CuAu(101) on SnO2(110) (rutile structure) by ML-r²SCAN+rVV10 (remark: this method failed a lab check) → work of separation 1.4 J/m²
orthorhombic YSi(010)/rhombohedral Sb2Te3(0001) contact by ML-r²SCAN+rVV10 with HSE06 band edges (remark: this method failed a lab check) → electron barrier -0.3 eV
CaScAl2Ga2 (100) surface in C2/m by an ML model of the study of adsorption in HSE06+D4 (starting from r²SCAN's structures) → adsorption energy of CO by HSE06+D4 -1.3 eV
Ni2Si/CdZnTe2(110) Schottky contact by ML-r2SCAN → interface energy 1.5 J/m²
BaCoRhO6 in P222_1, at 300 K by ML-r²SCAN+U → isotopically pure lattice thermal conductivity 6 W/(m K)
glassy 53.9Al2O3·20La2O3·26.1SiO2 by ML-r2SCAN (remark: a learned potential made the glass) → formation energy -3.3 eV/atom
KTa0.5Sb0.5O3–YScO3 heterointerface (substrate: SrZrO3(001)) by an ML model of a dielectric-dependent hybrid+SOC (remark: this method failed a lab check) → electron barrier from the first layer into the second 2.0 eV
AcInO3 in Pnma by ML-r2SCAN → bulk modulus 153 GPa
C14H16N2O8Cd in P-1 by ML-r²SCAN+rVV10 → formation energy -0.5 eV per atom
stannite Cu2ZnSiSe4, neutral selenium monovacancy (V_Se), Se-rich by ML-r2SCAN → formation energy 2.7 eV
LiMgGaS3 in Cm by ML-r²SCAN+rVV10 → mean lattice thermal conductivity with one isotope of each element at 300 K by the Boltzmann equation in r2SCAN 13 W/(m K)
Hf in P6_3/mmc, Ti at infinite dilution by ML-r2SCAN → heat of solution from its element 0.2 eV